Within ML-r²SCAN+rVV10, monoclinic BiVO4 (010) with a Ge2As2Te5 (0001) overlayer (remark: this method failed a lab check) is found to have a work of separation of 0.3 J/m2.

Within ML-r²SCAN+rVV10, P4/mmm MnIr(101) on R-3m Ba3P2O8(0001) (remark: this method failed a lab check) is found to have a work of separation of 0.6 J/m2.

Fm-3m YP(100) on P42/nmc ZrO2(001) was studied in ML-r²SCAN+rVV10 (remark: this method failed a lab check), where its work of separation equals 1.1 J/m2.

Within ML-r²SCAN+rVV10, GaTe (20-1) with a KF (100) overlayer (remark: this method failed a lab check) is found to have a work of separation of 0.2 J/m2.

P3121 BeF2(10-10) on P63mc CdBr2(0001) [4H polytype] was studied in ML-r²SCAN+rVV10 (remark: this method failed a lab check), where its work of separation equals 0.2 J/m2.

Within ML-r²SCAN+rVV10, Ta2Ni (110) with a Nb2O5 (100) overlayer (remark: this method failed a lab check) is found to have a work of separation of 4.0 J/m2.

Within ML-r²SCAN+rVV10, NiB (010) with a HoMg (110) overlayer (remark: this method failed a lab check) is found to have a work of separation of 3.1 J/m2.

Within ML-r²SCAN+rVV10, La2SiO5 (010) with a SrO (100) overlayer (remark: this method failed a lab check) is found to have a work of separation of 0.8 J/m2.

Within ML-r²SCAN+rVV10, Pmna PdP2O6(010) on R-3m PtCoO2(01-12) (remark: this method failed a lab check) is found to have a work of separation of 0.9 J/m2.

Within ML-r²SCAN+rVV10, TiIr3 (111) with a MoSi2 (001) overlayer (remark: this method failed a lab check) is found to have a work of separation of 4.9 J/m2.

Within ML-r²SCAN+rVV10, Cmcm TiSi2(010) on Fm-3m BaTe(100) (remark: this method failed a lab check) is found to have a work of separation of 0.9 J/m2.

Within ML-r²SCAN+rVV10, TiSi (110) with a Ti2AlN (0001) overlayer (remark: this method failed a lab check) is found to have a work of separation of 3.9 J/m2.